Machine-learning estimates for known or invented materials (not first-principles results).

Calculations on In8Ag3Si (space group Pm-3m) with ML-r2SCAN yield a Poisson ratio (ν) of 0.365.
Calculations on MgZr2Mn2Si2Ge (space group P-6m2) with ML-r2SCAN yield a Poisson ratio (ν) of 0.215.
Calculations on PbGeSe2 (space group Pmc21) with ML-r2SCAN+rVV10 yield a Poisson ratio (ν) of 0.242.
Calculations on Ti3MnGe2C2 (space group P3m1) with ML-r2SCAN yield a Poisson ratio (ν) of 0.231.
Calculations on Os4In2Mn2O15 (space group P321) with ML-r2SCAN yield a Poisson ratio (ν) of 0.306.
With ML-r2SCAN, we obtain for Sn2NiY2 (space group Pmm2) a Poisson ratio (ν) of 0.286.
With ML-r2SCAN+rVV10, we obtain for Bi3La4Ca2O2 (space group I4/mmm) a Poisson ratio (ν) of 0.275.
With ML-r2SCAN, we obtain for Pt11Cu10ZnMg7Ba7 (space group P1) a Poisson ratio (ν) of 0.333.
Calculations on Fe4AgPt (space group F-43m) with ML-r2SCAN yield a Poisson ratio (ν) of 0.312.
With ML-r2SCAN, we obtain for La2P4GaGe3 (space group P-4m2) a Poisson ratio (ν) of 0.320.
Calculations on Rh21Pt17Fe21Nb (space group P-3) with ML-r2SCAN yield a Poisson ratio (ν) of 0.327.
With ML-r2SCAN, we obtain for Al2MgPt3 (space group R-3m) a Poisson ratio (ν) of 0.298.
Calculations on Hf7ScGe7Ru8PtRh8 (space group P3m1) with ML-r2SCAN yield a Poisson ratio (ν) of 0.312.
With ML-r2SCAN+U, we obtain for ScGa2CrO6 (space group C2/c) a Poisson ratio (ν) of 0.313.
Calculations on IrRuZrMg (space group F-43m) with ML-r2SCAN yield a Poisson ratio (ν) of 0.302.
Calculations on Sn4Ag4Y2La (space group Immm) with ML-r2SCAN yield a Poisson ratio (ν) of 0.266.
With ML-r2SCAN, we obtain for AlIrTa (space group I4mm) a Poisson ratio (ν) of 0.297.
With ML-r2SCAN, we obtain for RuAg4Mg15Sr14O34 (space group P-1) a Poisson ratio (ν) of 0.268.
With ML-r2SCAN+rVV10, we obtain for Sr8Ge5N (space group I-4) a Poisson ratio (ν) of 0.254.
Calculations on Mg4Au2In3 (space group C2/m) with ML-r2SCAN yield a Poisson ratio (ν) of 0.347.
Calculations on NaRu2P4O14 (space group P-1) with ML-r2SCAN yield a Poisson ratio (ν) of 0.255.
With ML-r2SCAN, we obtain for GaVTa (space group I4mm) a Poisson ratio (ν) of 0.297.
With ML-r2SCAN, we obtain for BiAg3Sc2S6 (space group P-1) a Poisson ratio (ν) of 0.362.
With ML-r2SCAN+rVV10, we obtain for Sc5SbS4 (space group Immm) a Poisson ratio (ν) of 0.264.